1. Y2OF4 (space group C2/c, monoclinic): ML-r2SCAN+rVV10 zero-point energy correction 53.7 meV/atom
2. Mg6Si3As6P2 (space group Pc): ML-r2SCAN zero-point energy correction 43.1 meV/atom